Estimates for ideal, clean interfaces

C2/m Ni3Sn4(100) on P4/mbm Hf3Si2(111) by ML-predicted r2SCAN+rVV10 -> work of separation 3.35 J/m²
CuTe(001)/CdCl$_2$(0001) junction by ML-predicted r2SCAN+rVV10 (remark: this method failed a lab check: work of separation) -> work of separation 0.22 J/m²
Ca(001) on MgWO$_4$($\bar{1}$11) (wolframite type) by ML-predicted r2SCAN+rVV10 (remark: this method failed a lab check: a work of adhesion's change between two substrates) -> work of separation 1.64 J/m²
ZrSi(010)/BiAlO$_3$(11$\bar{2}$0) junction by ML-predicted r2SCAN+rVV10 (remark: this method failed a lab check: work of separation) -> work of separation 1.82 J/m²
PdSb$_2$(110)/PdS(101) junction by ML-predicted r2SCAN+rVV10 (remark: this method failed a lab check: work of separation) -> work of separation 1.84 J/m²
Ga(010) on TaSi$_2$(10$\bar{1}$1) (C40 type) by ML-predicted r2SCAN+rVV10 (remark: this method has passed no lab check, and failed one on pairs that react) -> work of separation 2.35 J/m²
ScTe(10$\bar{1}$0)/KYS$_2$(0001) junction by ML-predicted r2SCAN+rVV10 (remark: this method failed a lab check: work of separation) -> work of separation 0.18 J/m²
AgI(100)/RuSb$_2$(110) junction by ML-predicted r2SCAN+rVV10 -> work of separation 0.56 J/m²
Pnma Fe3C(010) on I41/a SrMoO4(101) by ML-predicted r2SCAN+rVV10 (remark: this method failed a lab check: work of separation) -> work of separation 0.86 J/m²
InAs(110)/InNbO$_4$(110) junction by ML-predicted r2SCAN+rVV10 -> work of separation 0.68 J/m²
La(001) on N-ended TaN(11−21) (ε-TaN structure) by ML-predicted r2SCAN+rVV10 (remark: this method has passed no lab check, and failed one on pairs that react) -> work of separation 3.14 J/m²
YSi(010)/LiAlGe(110) junction by ML-predicted r2SCAN+rVV10 (remark: this method failed a lab check: work of separation) -> work of separation 1.63 J/m²
SnF$_4$(001)/SrBi$_2$Ta$_2$O$_9$(100) junction by ML-predicted r2SCAN+rVV10 -> work of separation 0.43 J/m²
hexagonal C(0001)/CaCO$_3$(0001) junction by ML-predicted r2SCAN+rVV10 (remark: this method failed a lab check: work of separation) -> work of separation 0.26 J/m²
Sr(10$\bar{1}$0)/Ir$_3$Si$_4$(100) junction by ML-predicted r2SCAN+rVV10 -> work of separation 2.3 J/m²
AuZn(111)/hexagonal CdSe(0001)A junction by ML-predicted r2SCAN+rVV10 (remark: this method failed a lab check: work of separation) -> work of separation 1.09 J/m²
Fm-3m Li2O(111) on R-3m GeSb2Te4(0001) by ML-predicted r2SCAN+rVV10 -> work of separation 0.31 J/m²
KMgH$_3$(100)/ZnGa$_2$Se$_4$(100) junction by ML-predicted r2SCAN+rVV10 -> work of separation 0.22 J/m²
TiTe$_2$(0001)/GeSe(100) junction by ML-predicted r2SCAN+rVV10 (remark: this method failed a lab check: work of separation) -> work of separation 0.34 J/m²
RuB$_2$(110)/Ru(0001) junction by ML-predicted r2SCAN+rVV10 -> work of separation 4.75 J/m²
Fm-3m Au(111) on Pnma YCuS2(100) by ML-predicted r2SCAN+rVV10 (remark: this method failed a lab check: work of separation) -> work of separation 0.83 J/m²
HoTl(100)/Y$_2$C$_3$(100) junction by ML-predicted r2SCAN+rVV10 -> work of separation 2.73 J/m²
I4/mmm VNi3(001) on Fm-3m MgO(100) by ML-predicted r2SCAN+rVV10 (remark: this method failed a lab check: work of separation) -> work of separation 1.07 J/m²
P-3m1 NiTe2(0001) on Fm-3m PrH2(110) by ML-predicted r2SCAN+rVV10 -> work of separation 1.32 J/m²